# ML estimates for real and hypothetical materials

compound  method  remark  effective work function [eV]
HfIn on amorphous HfO2 with 2 O/nm² between them  ML-r2SCAN  a learned potential made the glass; this method failed a lab check  3.8
SrSc/amorphous zirconia stack  ML-r2SCAN  a learned potential made the glass; this method failed a lab check  3.5